Approximate values from a learned model (not calculations)

Ni2NbHfY2La14 in P4/nmm
functional: ML-DFT-r2SCAN
mean atomic volume: 32.7 A^3/atom

PI in C2/m
functional: ML-r²SCAN+rVV10
mean atomic volume: 31.8 A^3/atom